Source of all values: a machine-learned model estimating the named method's output, not calculations or measurements. Some random noise has been added.

The estimated HSE06 result for the association energy (energy cost of separating the pair) for neutral defects of a Sc interstitial defect next to substitutional La on the Si site in zinc-blende Si0.5Ge0.5 (F-43m, ordered mixed crystal) is about 2.4 eV.
The binding energy (positive if they attract) (between neutral defects) that estimated HSE06 assigns to a Ni–Zr defect pair (NiSi–ZrGe) in zincblende Si₀.₅Ge₀.₅ (an ordered alloy) is 1.5 eV.
The estimated HSE06 data give the neutral-interstitial binding energy for one zirconium atom in an interstitial position bound to the vacancy-centred N3V cluster in diamond-cubic Ge (Fd-3m) as 4.2 eV.
Estimated binding energy (positive if they attract) (between neutral defects) for the (Ta_{i} + Na_{Ge}) complex in zincblende Si0.5Ge0.5 (F-43m, an ordered alloy) (estimated HSE06): about 2.3 eV.
Modelling the complex formed by Sn at a substitutional site and a C interstitial defect in α-Ge with estimated HSE06, one finds that the complex binding energy (neutral defects, positive means attraction) is 0.5 eV.
